Surrogate-model predictions

SiC, Y interstitial carrying total charge +1, 4H; surrogate r2SCAN; long-range migration barrier: 2.44 eV